# A fitted model's guesses for materials that may not exist (not simulated directly)

We ran ML-r2SCAN+rVV10 on monolayer HfSe2 on IrTe2 and found that its unrelaxed interfacial cleavage energy is 0.3 J m⁻².